A fitted model's guesses for possibly hypothetical materials (not simulated directly):

ruthenium metal (Pm-3n), Fe at infinite dilution; ML-r2SCAN meta-GGA; solution energy E_sol (elemental solute reference) 0.23 eV